Values estimated by a neural network for possibly hypothetical materials (not calculations).

ML-HSE06 run on Zn₂TiO₄ (zinc orthotitanate) (P4₃22), Nb_Ti center (remark: further charges may be stable) finished: transition level ε(+/0) measured from the VBM = 3.58 eV
ML-r2SCAN with HSE06 band edges run on CaGa2N2 (R-3m), interstitial Ga (remark: further charges may be stable) finished: transition level ε(+/0) measured from the VBM = 1.88 eV
ML-r2SCAN with HSE06 band edges run on ThSSe (P4/nmm), Se on S's site (remark: further charges may be stable) finished: transition level ε(+/0) measured from the VBM = 0.01 eV
ML-HSE06 run on LaHfTi₂Ta₃N₁₀ (Amm2), Hf_Ti center (remark: further charges may be stable) finished: transition level ε(+/0) measured from the VBM = 0.10 eV
ML-DD-RSH-CAM run on K4SnO4 (P-1), Nd on Sn's site (remark: further charges may be stable; 4f levels left out) finished: transition level ε(+/0) measured from the VBM = 2.59 eV
ML-r2SCAN+rVV10 with HSE06 band edges run on CuGa₂AsTe₂ (I4̄m2), Mg_Cu center (remark: further charges may be stable) finished: transition level ε(+/0) measured from the VBM = 0.93 eV
ML-r2SCAN+rVV10 with HSE06 band edges run on HgZn₄Si₅As₁₀ (C2), Sn_As center (remark: further charges may be stable) finished: transition level ε(+/0) measured from the VBM = 0.14 eV
ML-r2SCAN+rVV10 with HSE06 band edges run on Ba₂ZnSb₂ (Ibam), Al_Zn center (remark: further charges may be stable) finished: transition level ε(+/0) measured from the VBM = 0.77 eV